β-(Al$_x$Ga$_{1-x}$)$_2$O$_3$ (x = 0.375)/β-Al$_{0.75}$In$_{0.5}$Ga$_{0.75}$O$_3$, (010) orientation, at the in-plane lattice constant of β-AlGaO$_3$
functional: an ML model of a dielectric-dependent hybrid + spin-orbit coupling
remark: this method failed a lab check
conduction band step from β-Al$_{0.75}$Ga$_{1.25}$O$_3$ to β-Al$_{0.75}$In$_{0.5}$Ga$_{0.75}$O$_3$: -1.0 eV

KNbO3/SrZrO3 on SrTiO3(001)
functional: an ML model of a dielectric-dependent hybrid + spin-orbit coupling
remark: this method failed a lab check
conduction band step from KNbO$_3$ to SrZrO$_3$: 2.6 eV

LaLuO3/CaHfO3 on KNb0.5Sb0.5O3(001)
functional: an ML model of a dielectric-dependent hybrid + spin-orbit coupling
remark: this method failed a lab check
conduction band step from LaLuO$_3$ to CaHfO$_3$: -0.8 eV

Sr$_x$Pb$_{1-x}$SnO$_3$ (x = 0.5)/SrSnO$_3$, (001) orientation, at the in-plane lattice constant of K$_{0.5}$Na$_{0.5}$NbO$_3$
functional: an ML model of a dielectric-dependent hybrid + spin-orbit coupling
remark: this method failed a lab check
conduction band step from Sr$_{0.5}$Pb$_{0.5}$SnO$_3$ to SrSnO$_3$: -0.1 eV

Sr$_{0.5}$Pb$_{0.5}$Sn$_{0.5}$Ti$_{0.5}$O$_3$/Ba$_x$Ca$_{1-x}$TiO$_3$ (x = 0.5), (001) orientation, at the in-plane lattice constant of Ba$_{0.5}$Sr$_{0.5}$TiO$_3$
functional: an ML model of a dielectric-dependent hybrid + spin-orbit coupling
remark: this method failed a lab check
conduction band step from Sr$_{0.5}$Pb$_{0.5}$Sn$_{0.5}$Ti$_{0.5}$O$_3$ to Ba$_{0.5}$Ca$_{0.5}$TiO$_3$: -1.0 eV

β-Al$_x$In$_{1-x}$GaO$_3$ (x = 0.5)/β-Al$_{1.25}$In$_{0.5}$Ga$_{0.25}$O$_3$, (010) orientation, at the in-plane lattice constant of β-Ga$_2$O$_3$
functional: an ML model of a dielectric-dependent hybrid + spin-orbit coupling
remark: this method failed a lab check
conduction band step from β-Al$_{0.5}$In$_{0.5}$GaO$_3$ to β-Al$_{1.25}$In$_{0.5}$Ga$_{0.25}$O$_3$: 0.5 eV

K$_x$Ag$_{1-x}$TaO$_3$ (x = 0.5)/La$_x$Bi$_{1-x}$LuO$_3$ (x = 0.5), (001) orientation, at the in-plane lattice constant of BiGa$_{0.75}$In$_{0.25}$O$_3$
functional: an ML model of a dielectric-dependent hybrid + spin-orbit coupling
remark: this method failed a lab check
conduction band step from K$_{0.5}$Ag$_{0.5}$TaO$_3$ to La$_{0.5}$Bi$_{0.5}$LuO$_3$: 1.2 eV

SrSnO$_3$/CaSnO$_3$, (001) orientation, at the in-plane lattice constant of SrTiO$_3$
functional: an ML model of a dielectric-dependent hybrid + spin-orbit coupling
remark: this method failed a lab check
conduction band step from SrSnO$_3$ to CaSnO$_3$: 0.4 eV